Estimates, from a fitted model

Table. ML-estimated elastic constant C11 [GPa].
Ta$_{0.53}$W$_{0.47}$: 370
Hf$_{3}$Sb$_{4}$ (I-43d, No. 220): 170
Pt$_{0.67}$Re$_{0.33}$: 539
P213 AlSi: 150
KAu$_{4}$F$_{13}$ (I-4, No. 82): 38
NdGa$_{3}$: 120
Ag$_{0.98}$Pd$_{0.02}$ (Fm-3m, No. 225): 130
Sc$_{2.03}$Zr$_{0.3}$F$_{1.97}$: 180
ZrTeS: 90
TaSi (I4$_{1}$md, No. 109): 370
Nd$_{1.92}$Sr$_{0.08}$CuO$_{4}$: 270
HoMo2Pb10: 80
Ag$_{3}$ReCl$_{7}$: 32
Mn$_{3}$Bi: 100
SrLiF$_{3}$: 130
Ga$_{2}$Cu$_{3}$Se$_{6}$: 60